Estimated by a model fitted to DFT

Crystal; Functional; Remark; Result
I41/amd Sn(101) on Fm-3m ThSe(100); ML-r2SCAN+rVV10; -; work per unit area to separate the interface into two free surfaces 1.47 J m⁻²
Cd(0001)/PdSi(111) stack; ML-r2SCAN+rVV10; this method has passed no lab check, and failed one on pairs that react; reversible work per unit area to separate the interface into two free surfaces 1.64 J m⁻²
K(110) on TiO2-ended SrTiO3(001) (cubic perovskite structure); ML-r2SCAN+rVV10; this method failed a lab check: a work of adhesion's change between two substrates; reversible work per unit area to separate the interface into two free surfaces 1.15 J m⁻²
film of orthorhombic RuSb2(010) on hexagonal BN(0001); ML-r2SCAN+rVV10; -; work per unit area to separate the interface into two free surfaces 0.36 J m⁻²
film of orthorhombic CrB4(001) on trigonal La2O2S(0001); ML-r2SCAN+rVV10; this method failed a lab check: work of separation; work per unit area to separate the interface into two free surfaces 1.72 J m⁻²
CuAu(101) on B-ended Mo2B(001) (CuAl2 structure); ML-r2SCAN+rVV10; this method has passed no lab check, and failed one on pairs that react; reversible work per unit area to separate the interface into two free surfaces 3.16 J m⁻²
Rh(111)/MgF2(110) stack; ML-r2SCAN+rVV10; this method failed a lab check: a work of adhesion's change between two substrates; reversible work per unit area to separate the interface into two free surfaces 0.6 J m⁻²
Ru(0001)/ZrSi(111) stack; ML-r2SCAN+rVV10; this method has passed no lab check, and failed one on pairs that react; reversible work per unit area to separate the interface into two free surfaces 4.08 J m⁻²
Pm-3m CsPbBr3(100) on F-43m ZnTe(110); ML-r2SCAN+rVV10; -; work per unit area to separate the interface into two free surfaces 0.37 J m⁻²
film of cubic PtP2(100) on cubic CrN(100); ML-r2SCAN+rVV10; -; work per unit area to separate the interface into two free surfaces 1.43 J m⁻²
film of cubic RuAl(100) on tetragonal TiAl3(001); ML-r2SCAN+rVV10; -; work per unit area to separate the interface into two free surfaces 5.61 J m⁻²
Ti(0001)/LaPO4(001) stack; ML-r2SCAN+rVV10; this method failed a lab check: a work of adhesion's change between two substrates; reversible work per unit area to separate the interface into two free surfaces 1.51 J m⁻²
film of cubic V(110) on monoclinic Nb2Se(001); ML-r2SCAN+rVV10; -; work per unit area to separate the interface into two free surfaces 2.89 J m⁻²
film of orthorhombic CrB(021) on orthorhombic SnS(100); ML-r2SCAN+rVV10; this method failed a lab check: work of separation; work per unit area to separate the interface into two free surfaces 2.55 J m⁻²
film of cubic Ti3InN(110) on orthorhombic LaYO3(100); ML-r2SCAN+rVV10; this method failed a lab check: work of separation; work per unit area to separate the interface into two free surfaces 2.41 J m⁻²
film of hexagonal Ti(10-10) on orthorhombic HfSi2(010); ML-r2SCAN+rVV10; -; work per unit area to separate the interface into two free surfaces 4.79 J m⁻²
P63/mmc Sr(10-10) on P21/c ZrO2(11-1); ML-r2SCAN+rVV10; this method failed a lab check: work of separation; work per unit area to separate the interface into two free surfaces 1.11 J m⁻²
film of hexagonal SrP(10-10) on rhombohedral Ba2NF(10-14); ML-r2SCAN+rVV10; -; work per unit area to separate the interface into two free surfaces 1.04 J m⁻²
film of cubic Cu(100) on hexagonal CoSn(10-10); ML-r2SCAN+rVV10; -; work per unit area to separate the interface into two free surfaces 3.02 J m⁻²
film of tetragonal BaWO4(001) on tetragonal LaCuOS(102); ML-r2SCAN+rVV10; -; work per unit area to separate the interface into two free surfaces 0.86 J m⁻²
Pb(001)/SrF2(111) stack; ML-r2SCAN+rVV10; this method failed a lab check: a work of adhesion's change between two substrates; reversible work per unit area to separate the interface into two free surfaces 0.26 J m⁻²
film of cubic Al(111) on tetragonal PaAs2(001); ML-r2SCAN+rVV10; -; work per unit area to separate the interface into two free surfaces 1.25 J m⁻²
film of orthorhombic K2Se3(010) on cubic KMgF3(100); ML-r2SCAN+rVV10; -; work per unit area to separate the interface into two free surfaces 0.57 J m⁻²
K(110)/quartz-structured SiO2(0001) stack; ML-r2SCAN+rVV10; this method failed a lab check: a work of adhesion's change between two substrates; reversible work per unit area to separate the interface into two free surfaces 0.43 J m⁻²
Sr(111) on LaPO4(001) (monazite structure); ML-r2SCAN+rVV10; this method failed a lab check: a work of adhesion's change between two substrates; reversible work per unit area to separate the interface into two free surfaces 0.88 J m⁻²
film of hexagonal V2GaC(0001) on tetragonal NiSi3P4(102); ML-r2SCAN+rVV10; this method failed a lab check: work of separation; work per unit area to separate the interface into two free surfaces 3.64 J m⁻²
film of tetragonal Ti4O5(101) on orthorhombic OsSb2(010); ML-r2SCAN+rVV10; this method failed a lab check: work of separation; work per unit area to separate the interface into two free surfaces 2.46 J m⁻²
film of cubic ScB12(100) on cubic Nb3Te(100); ML-r2SCAN+rVV10; -; work per unit area to separate the interface into two free surfaces 4.74 J m⁻²
film of cubic InP(110) on tetragonal KrF2(112); ML-r2SCAN+rVV10; -; work per unit area to separate the interface into two free surfaces 3.84 J m⁻²
film of cubic LuIr2(111) on orthorhombic W2C(010); ML-r2SCAN+rVV10; -; work per unit area to separate the interface into two free surfaces 4.9 J m⁻²
film of cubic Ca(100) on tetragonal SrMoO4(101); ML-r2SCAN+rVV10; this method failed a lab check: work of separation; work per unit area to separate the interface into two free surfaces 0.89 J m⁻²
film of cubic NbN(100) on monoclinic ZnAs2(010); ML-r2SCAN+rVV10; this method failed a lab check: work of separation; work per unit area to separate the interface into two free surfaces 0.69 J m⁻²